Approximate values: calculated results with some random noise added.

Estimated segregation energy (from the interior of GaAs) for Se in place of As at the interface of AlAs on GaAs(001) (1.56×10¹⁴ per cm²) (approximate hybrid DFT (HSE06)): -0.11 eV.
In the approximate DFT (r2SCAN) description of substitutional Bi on Ge or Si sites at the Si0.5Ge0.5/Si(110) interface (0.6×10¹⁴/cm²) (remark: the alloy is an ordered stand-in), the segregation energy (from the interior of Si) is about -0.07 eV.
Next is Bi incorporated on the As sublattice at the In0.5Al0.5As-on-In0.5Ga0.5As(001) interface (0.72×10¹⁴/cm²), where approximate DFT (r2SCAN) puts the segregation energy (from the interior of In0.5Al0.5As) at about -0.18 eV.
System: Br_i at the Ge/Si(110) heterointerface (0.8×10¹⁴/cm²) (remark: another sort of site lies lower); functional: approximate DFT (r2SCAN); segregation energy (from the interior of Ge): 0.0 eV.
The entry for Ge in place of Al or In at the interface of In0.5Al0.5As on InP(001) (0.72×10¹⁴ per cm²) records the approximate DFT (r2SCAN) segregation energy (from the interior of InP) as about -0.12 eV.
For the segregation energy (from the interior of In0.5Al0.5As) of Sc_Al or Sc_In at the In0.5Al0.5As/InP(001) interface (0.72×10¹⁴/cm²), approximate DFT (r2SCAN) yields -0.2 eV.
Property: segregation energy (from the interior of Si); system: In in place of Ge or Si at the interface of Si0.5Ge0.5 on Si(001) (0.84×10¹⁴ per cm²) (remark: the alloy is an ordered stand-in); approximate DFT (r2SCAN) value: about -0.17 eV.
If approximate hybrid DFT (HSE06) is used for Te incorporated on the N sublattice at the AlN-on-GaN(0001) interface (2.85×10¹⁴/cm²), the resulting segregation energy (from the interior of GaN) is about -0.03 eV.
Based on approximate DFT (r2SCAN), the segregation energy (from the interior of Ge) for O_i at the Ge/Si0.25Ge0.75(001) heterointerface (1.59×10¹⁴/cm²) (remark: the alloy is an ordered stand-in) is estimated at -1.81 eV.
With the approximate hybrid DFT (HSE06) functional, the segregation energy (from the interior of InP) for Si_Al or Si_In at the In0.5Al0.5As/InP(001) interface (1.43×10¹⁴/cm²) works out to about -0.03 eV.
The segregation energy (from the interior of Ge) that approximate DFT (r2SCAN) assigns to O as an interstitial at the interface of Ge on Si(001) (1.69×10¹⁴ per cm²) (remark: a nearly equal site gives another shift) is -1.77 eV.
The approximate DFT (r2SCAN) data give the segregation energy (from the interior of AlN) for H as an interstitial at the interface of AlN on GaN(0001) (2.85×10¹⁴ per cm²) as -0.04 eV.
With the approximate hybrid DFT (HSE06) functional, the segregation energy (from the interior of Ge) for N in place of Ge at the interface of GaAs on Ge(110) (1.46×10¹⁴ per cm²) works out to about -0.34 eV.
Turning to Ge_Al or Ge_In at the In0.5Al0.5As/InP(001) interface (1.43×10¹⁴/cm²), the approximate hybrid DFT (HSE06) segregation energy (from the interior of InP) amounts to -0.1 eV.
Result for Cd_Ga or Cd_In at the In0.5Ga0.5P/GaAs(001) interface (0.78×10¹⁴/cm²), approximate DFT (r2SCAN) level, segregation energy (from the interior of In0.5Ga0.5P): about -0.09 eV.
The approximate hybrid DFT (HSE06) data give the segregation energy (from the interior of In0.5Ga0.5As) for Si in place of Ga or In at the interface of In0.5Ga0.5As on InP(001) (1.43×10¹⁴ per cm²) (remark: another sort of site lies lower) as -0.01 eV.
The approximate DFT (r2SCAN) prediction for the segregation energy (from the interior of Si0.5Ge0.5) of Li as an interstitial at the interface of Si0.5Ge0.5 on Si(111) (1.95×10¹⁴ per cm²) (remark: the alloy is an ordered stand-in) is about 0.02 eV.
For O incorporated on the As sublattice at the In0.5Al0.5As-on-In0.5Ga0.5As(001) interface (1.44×10¹⁴/cm²), the segregation energy (from the interior of In0.5Al0.5As) at the approximate DFT (r2SCAN) level of theory is 0.0 eV.
